Estimates, from a fitted model

Columns: ML-estimated Poisson's ratio; ML-estimated total thermal conductivity [W/mK]
Ti₂V₃Zr₄N is 0.30 11.7
HfNbB₀.₁C₀.₉N is 0.22 26.8
ZnTiNi₂O₂ is 0.32 5.1
SnF₁.₉₈Se₀.₀₂ is 0.32 1.40
Zr4InPB2 is 0.23 20.9
Cu0.85Au0.15 is 0.35 226
CdBCl₅ is 0.30 0.93
Cr₃GeC is 0.24 5.4
CeTi₄AlSi₄ is 0.22 6.6
V4AlSe8 is 0.25 2.02
C₂GeHf₃ is 0.22 28.4
Ho2LuBiO7 [Cmcm] is 0.28 1.37
Mn₂.₅Fe₀.₇₇Si₀.₂₃P₀.₅ is 0.24 4.33
CuB₂H₆Cl is 0.32 1.82
Ta₆AlSiC₄ is 0.25 14.3
Ge₀.₀₅Si₀.₉₅O₂ is 0.10 4.72
SeMn₆Sn₆ is 0.23 6.1
Zn6Ge5 is 0.25 12.9
ZrW₃Cl₂₂ is 0.24 1.03
CuO3Ge7H8 is 0.27 2.40
hexagonal CeAlPt₄ [P6/mmm] is 0.32 12.8
Ho₂Si₂S₇ is 0.29 1.61
Y₂Te₃Br₁₂ is 0.28 0.64
Bi₂PtO₄ is 0.32 2.49
TiSn₂ is 0.25 27.3
TiHfCO is 0.24 22.0